# A fitted model's guesses for real and hypothetical materials

With ML-r2SCAN with hybrid band edges, we obtain for the Tm₂O₃/Ge interface (remark: a learned potential made the glass; this method failed a lab check; 4f levels left out) a conduction-band offset ΔE_c (Tm₂O₃ relative to Ge) of 2.61 eV.

With ML-r2SCAN with hybrid band edges, we obtain for the Ca₂Nb₂O₇/GaN interface (remark: a learned potential made the glass; this method failed a lab check) a conduction-band offset ΔE_c (Ca₂Nb₂O₇ relative to GaN) of 1.39 eV.

With ML-r2SCAN with hybrid band edges, we obtain for amorphous Nb0.8In0.2O2.3 on GaN (remark: a learned potential made the glass; this method failed a lab check) a conduction-band offset ΔE_c (Nb₀.₈In₀.₂O₂.₃ relative to GaN) of 0.67 eV.

Calculations on the Be₀.₇Si₀.₃O₁.₃/Si interface with ML-r2SCAN with hybrid band edges (remark: a learned potential made the glass; this method failed a lab check) yield a conduction-band offset ΔE_c (Be₀.₇Si₀.₃O₁.₃ relative to Si) of 2.59 eV.

With ML-r2SCAN with hybrid band edges, we obtain for amorphous BaCaO2 on SiGe (remark: a learned potential made the glass; this method failed a lab check) a conduction-band offset ΔE_c (BaCaO₂ relative to SiGe) of 1.26 eV.

With ML-r2SCAN with hybrid band edges, we obtain for the Ti₀.₇Al₀.₃O₁.₈₅/GaAs interface (remark: a learned potential made the glass; this method failed a lab check) a conduction-band offset ΔE_c (Ti₀.₇Al₀.₃O₁.₈₅ relative to GaAs) of 0.83 eV.

Calculations on the Al₀.₇Si₀.₃N₁.₁/GaSb interface with ML-r2SCAN with hybrid band edges (remark: a learned potential made the glass; this method failed a lab check) yield a conduction-band offset ΔE_c (Al₀.₇Si₀.₃N₁.₁ relative to GaSb) of 1.70 eV.

With ML-r2SCAN with hybrid band edges, we obtain for the Ta₀.₉Ga₀.₁O₂.₄/GaN interface (remark: a learned potential made the glass; this method failed a lab check) a conduction-band offset ΔE_c (Ta₀.₉Ga₀.₁O₂.₄ relative to GaN) of 1.31 eV.

With ML-r2SCAN with hybrid band edges, we obtain for the Hf₀.₆Lu₀.₄O₁.₈/4H-SiC interface (remark: a learned potential made the glass; this method failed a lab check) a conduction-band offset ΔE_c (Hf₀.₆Lu₀.₄O₁.₈ relative to 4H-SiC) of 0.65 eV.

Calculations on the Ta₂Zn₂O₇/4H-SiC interface with ML-r2SCAN with hybrid band edges (remark: a learned potential made the glass; this method failed a lab check) yield a conduction-band offset ΔE_c (Ta₂Zn₂O₇ relative to 4H-SiC) of 0.30 eV.

With ML-r2SCAN with hybrid band edges, we obtain for the Be₀.₉Zr₀.₁O₁.₁/GaN interface (remark: a learned potential made the glass; this method failed a lab check) a conduction-band offset ΔE_c (Be₀.₉Zr₀.₁O₁.₁ relative to GaN) of 2.69 eV.

Calculations on the Ti₀.₈Al₀.₂O₁.₉/Si interface with ML-r2SCAN with hybrid band edges (remark: a learned potential made the glass; this method failed a lab check) yield a conduction-band offset ΔE_c (Ti₀.₈Al₀.₂O₁.₉ relative to Si) of 0.17 eV.

Calculations on the Be₀.₇Al₀.₃O₀.₈₄N₀.₂₁/4H-SiC interface with ML-r2SCAN with hybrid band edges (remark: a learned potential made the glass; this method failed a lab check) yield a conduction-band offset ΔE_c (Be₀.₇Al₀.₃O₀.₈₄N₀.₂₁ relative to 4H-SiC) of 1.40 eV.

Calculations on the Zr₀.₈Ta₀.₂O₂.₁/Si interface with ML-r2SCAN with hybrid band edges (remark: a learned potential made the glass; this method failed a lab check) yield a conduction-band offset ΔE_c (Zr₀.₈Ta₀.₂O₂.₁ relative to Si) of 0.97 eV.

Calculations on amorphous Be2Y2O5 on SiGe with ML-r2SCAN with hybrid band edges (remark: a learned potential made the glass; this method failed a lab check) yield a conduction-band offset ΔE_c (Be₂Y₂O₅ relative to SiGe) of 2.56 eV.

With ML-r2SCAN with hybrid band edges, we obtain for the Si₂Lu₂O₇/GaN interface (remark: a learned potential made the glass; this method failed a lab check) a conduction-band offset ΔE_c (Si₂Lu₂O₇ relative to GaN) of 2.79 eV.

With ML-r2SCAN with hybrid band edges, we obtain for amorphous Ti0.8Sc0.2O1.9 on 4H-SiC (remark: a learned potential made the glass; this method failed a lab check) a conduction-band offset ΔE_c (Ti₀.₈Sc₀.₂O₁.₉ relative to 4H-SiC) of -0.36 eV.

Calculations on the P₀.₉Ga₀.₁O₁.₅/GaN interface with ML-r2SCAN with hybrid band edges (remark: a learned potential made the glass; this method failed a lab check) yield a conduction-band offset ΔE_c (P₀.₉Ga₀.₁O₁.₅ relative to GaN) of 4.51 eV.

With ML-r2SCAN with hybrid band edges, we obtain for the Ba₀.₇In₀.₃O₁.₁₅/GaN interface (remark: a learned potential made the glass; this method failed a lab check) a conduction-band offset ΔE_c (Ba₀.₇In₀.₃O₁.₁₅ relative to GaN) of 0.37 eV.

With ML-r2SCAN with hybrid band edges, we obtain for the BeCaO₂/single-layer WSe₂ interface (remark: a learned potential made the glass; this method failed a lab check) a conduction-band offset ΔE_c (BeCaO₂ relative to WSe₂) of 3.03 eV.

Calculations on the NbO₂.₁₄N₀.₂₄/Si interface with ML-r2SCAN with hybrid band edges (remark: a learned potential made the glass; this method failed a lab check) yield a conduction-band offset ΔE_c (Nb₁O₂.₁₄N₀.₂₄ relative to Si) of 0.04 eV.

With ML-r2SCAN with hybrid band edges, we obtain for the Tb₀.₆Ti₀.₄O₁.₇/GaN interface (remark: a learned potential made the glass; this method failed a lab check; 4f levels left out) a conduction-band offset ΔE_c (Tb₀.₆Ti₀.₄O₁.₇ relative to GaN) of 1.23 eV.

With ML-r2SCAN with hybrid band edges, we obtain for the Al₀.₇Ga₀.₃O₁.₅/GaN interface (remark: a learned potential made the glass; this method failed a lab check) a conduction-band offset ΔE_c (Al₀.₇Ga₀.₃O₁.₅ relative to GaN) of 1.74 eV.

With ML-r2SCAN with hybrid band edges, we obtain for amorphous Y0.6Ca0.4O1.3 on 4H-SiC (remark: a learned potential made the glass; this method failed a lab check) a conduction-band offset ΔE_c (Y₀.₆Ca₀.₄O₁.₃ relative to 4H-SiC) of -0.31 eV.